Approximate values from a learned model for real and hypothetical materials:

Within ML-r2SCAN, ScHf3N in Pmn21 is found to have an atomic volume of 19 Å^3/atom.